Calculated results with some random noise added

| Formula | Space group | Case | Method | Remark | Result |
|---|---|---|---|---|---|
| rutile SnO2 | P42/mnm | N on O's site next to Sb on Sn's site | approximate hybrid DFT (HSE06) | N_O–Sb_Sn(+6) may not be converged; the host may rearrange around N_O–Sb_Sn(+6) | trap level Et − Ev (6+/+) 0.44 eV |
| GaInO₄Zn | P2/m | pair made of N at the O position and a H interstitial, ordered arrangement of the alloy atoms | approximate hybrid DFT (HSE06) | N_O–H_i(+5) may not be converged | trap level Et − Ev (5+/0) 0.8 eV |
| hexagonal La2O3 | P-3m1 | Si on La's site next to Sr on La's site | approximate hybrid DFT (HSE06) | the host may rearrange around Si_La–Sr_La(+2) | trap level Et − Ev (2+/+) 0.7 eV |
| monoclinic HfO₂ | P2₁/c | pair made of In at the Hf position and a Cu interstitial | approximate hybrid DFT (HSE06) | the host may rearrange around In_Hf–Cu_i(-2) | trap level Et − Ev (0/2-) 4.93 eV |
| 2H-MoS₂ | - | pair made of F at the S position and O at the S position | approximate hybrid DFT (HSE06) | - | trap level Et − Ev (0/-) 0.9 eV |
| alpha-quartz O₂Si | - | pair made of Ge at the Si position and a vacancy on the O sublattice | approximate hybrid DFT (HSE06) | the host may rearrange around Ge_Si–v_O(-2) | trap level Et − Ev (-/2-) 7.47 eV |
| 4H-SiC | P63mc | Al on Si's site next to B on C's site | approximate hybrid DFT (HSE06) | - | trap level Et − Ev (4+/0) 0.07 eV |